Machine-learning estimates, not calculations

Calculations on V_Al–As_Al in alpha-Al2O3 (R-3c, rhombohedral) with ML-predicted HSE06 yield a binding energy (positive if they attract) (between neutral defects) of 6.77 eV.